Learned estimates of DFT results for possibly hypothetical materials (not first-principles results):

- a-Si0.62Al0.2Ta0.18OxNy (N/(N+O) = 0.21): ML-r2SCAN meta-GGA (remark: a learned potential made the glass) formation energy -2.5 eV/atom
- SrHf15O31 (P1): ML-PBE0 electronic permittivity 4.1
- Ca2GaON (P4/nmm), (113) surface: ML-r2SCAN meta-GGA surface energy 0.9 J/m2
- NaTlZrF6 (P-31c): ML-DD-r2SCANH with spin-orbit coupling predicted band gap 8.7 eV
- Rh2In3 (Immm): ML-r2SCAN meta-GGA bulk modulus 131 GPa
- ZrAs on diamond(001): ML-r2SCAN meta-GGA interface energy 4.1 J/m²
- Zr2N2Se (P63/mmc), Nb substitutional on Zr (NbZr): ML-r2SCAN with HSE06 band edges (remark: further charges may be stable) transition level above valence band (0/-1) 1.5 eV
- Hf0.7Ta0.3O2.15 on 1L WSe2: ML-r2SCAN with hybrid band edges (remark: a learned potential made the glass; this method failed a lab check) electron barrier 1.0 eV
- Cu2ScAlSeS3 (P1): ML-r2SCAN meta-GGA shear modulus 25 GPa
- Ba2Fe2SiO7 (P21): ML-HSE06 hybrid DFT predicted band gap 4.2 eV
- Ho3TlC (Pm-3m): ML-r2SCAN meta-GGA (remark: without LO-TO splitting) highest zone-center phonon 339 cm-1
- Sr3TiZr2N6 (C2/m), (401) surface, from the bulk band edges: ML-HSE06 hybrid DFT ionization potential 3.0 eV